Learned estimates of DFT results for materials that may not exist (not calculations)

an ML model of a dielectric-dependent hybrid+SOC run on PbSnO3/LaInO3 on PbZrO3(001) (remark: this method failed a lab check) finished: CBM of the second layer relative to the first layer = 1.36 eV
an ML model of a dielectric-dependent hybrid+SOC run on interface of LaAl0.75Sc0.25O3 with KTa0.5Sb0.5O3, pseudomorphic on BaHf0.25Ti0.75O3(001) (remark: this method failed a lab check) finished: CBM of the second layer relative to the first layer = -1.44 eV
an ML model of a dielectric-dependent hybrid+SOC run on Y0.5Bi0.5LuO3/BaHf0.75Sn0.25O3 on SrZrO3(001) (remark: this method failed a lab check) finished: CBM of the second layer relative to the first layer = 0.56 eV
an ML model of a dielectric-dependent hybrid+SOC run on interface of AgNb0.5Sb0.5O3 with YGaO3, pseudomorphic on BiScO3(001) (remark: this method failed a lab check) finished: CBM of the second layer relative to the first layer = 1.82 eV
an ML model of a dielectric-dependent hybrid+SOC run on interface of SrZr0.25Sn0.75O3 with LaScO3, pseudomorphic on SrZr0.75Ti0.25O3(001) (remark: this method failed a lab check) finished: CBM of the second layer relative to the first layer = 1.43 eV
an ML model of a dielectric-dependent hybrid+SOC run on interface of β-(Al0.75Ga0.25)2O3 with β-Al1.25In0.5Ga0.25O3, pseudomorphic on β-Al1.25Ga0.75O3(010) (remark: this method failed a lab check) finished: CBM of the second layer relative to the first layer = -1.29 eV
an ML model of a dielectric-dependent hybrid+SOC run on LaScO3/LaGaO3 on LaYO3(001) (remark: this method failed a lab check) finished: CBM of the second layer relative to the first layer = -0.98 eV
an ML model of a dielectric-dependent hybrid+SOC run on interface of Ba0.5Sr0.5ZrO3 with LaAl0.5Y0.5O3, pseudomorphic on BiInO3(001) (remark: this method failed a lab check) finished: CBM of the second layer relative to the first layer = 1.42 eV
an ML model of a dielectric-dependent hybrid+SOC run on interface of NaNb0.75Sb0.25O3 with SrTiO3, pseudomorphic on GdScO3(001) (remark: this method failed a lab check) finished: CBM of the second layer relative to the first layer = 0.33 eV
an ML model of a dielectric-dependent hybrid+SOC run on interface of KTaO3 with YSc0.5Lu0.5O3, pseudomorphic on BaSn0.5Ge0.5O3(001) (remark: this method failed a lab check) finished: CBM of the second layer relative to the first layer = 3.14 eV
an ML model of a dielectric-dependent hybrid+SOC run on interface of SrZr0.75Sn0.25O3 with BaHf0.25Sn0.75O3, pseudomorphic on KTa0.75Nb0.25O3(001) (remark: this method failed a lab check) finished: CBM of the second layer relative to the first layer = -1.45 eV
an ML model of a dielectric-dependent hybrid+SOC run on β-Ga2O3/β-Al1.25In0.5Ga0.25O3 on β-In0.5Ga1.5O3(010) (remark: this method failed a lab check) finished: CBM of the second layer relative to the first layer = 0.52 eV
an ML model of a dielectric-dependent hybrid+SOC run on interface of AgNbO3 with KNbO3, pseudomorphic on Ba0.5Pb0.5Zr0.5Ge0.5O3(001) (remark: this method failed a lab check) finished: CBM of the second layer relative to the first layer = 0.01 eV
an ML model of a dielectric-dependent hybrid+SOC run on NaSbO3/K0.5Ag0.5Ta0.25Nb0.75O3 on Ca0.5Pb0.5Zr0.5Ge0.5O3(001) (remark: this method failed a lab check) finished: CBM of the second layer relative to the first layer = 0.66 eV
an ML model of a dielectric-dependent hybrid+SOC run on interface of Sr0.5Pb0.5TiO3 with La0.5Bi0.5Ga0.25Sc0.75O3, pseudomorphic on LaScO3(001) (remark: this method failed a lab check) finished: CBM of the second layer relative to the first layer = 0.99 eV
an ML model of a dielectric-dependent hybrid+SOC run on β-AlIn0.25Ga0.75O3/β-Al0.5In0.5GaO3 on β-Al0.5Ga1.5O3(010) (remark: this method failed a lab check) finished: CBM of the second layer relative to the first layer = -0.78 eV